Task: estimate the ML-HSE06 result for tetragonal Al6 S4 Se8 Zn3 in I4/mmm, no. 139.
Answer: estimated fundamental gap including spin–orbit effects 2.31 eV

Task: estimate the ML-r2SCAN result for hexagonal Al1 In3 Na16 in P-6, no. 174.
Answer: estimated fundamental gap including spin–orbit effects 0.01 eV

Task: estimate the ML-r2SCAN+rVV10 result for U4Bi3Te in Pmmn.
Answer: estimated fundamental gap including spin–orbit effects 0.00 eV

Task: estimate the ML-r2SCAN result for tetragonal Al12 Ge4 Ir1 Sc5 Zr2 in I4_1/amd, no. 141.
Answer: estimated fundamental gap including spin–orbit effects 0.00 eV